Machine-learning estimates, not calculations

estimated HSE run on alpha-quartz GeO2 in P3_121, #152, C-Al pair (C_O–Al_Ge) finished: E_b (neutral defects, energy cost of separating the pair) = 1.87 eV